A fitted model's guesses for possibly hypothetical materials

Calculations on MgP₃O₁₀ (P1̄, No. 2) with ML-r²SCAN yield an electron density of states mass of 13.3 m_e.
With ML-r2SCAN shifted to the HSE06 gap, we obtain for BaSrZnO₃ (Imm2, No. 44) a refractive index at long wavelengths of 1.91.
Calculations on the (011) facet of Na₂S₅ (sodium pentasulfide) (P2₁2₁2₁, No. 19) (from the bulk band edges) with ML-r2SCAN+rVV10 yield an electron affinity of 2.90 eV.
With ML-r²SCAN, we obtain for Y4Rh2PtGa (R-3m) an elastic constant (C33) of 156 GPa.